Estimates from a network trained on simulations for possibly hypothetical materials (not first-principles results).

ML-r²SCAN+rVV10 run on SrCa2SnTe4 in P4/mmm, tetragonal finished: estimated band gap = 0.94 eV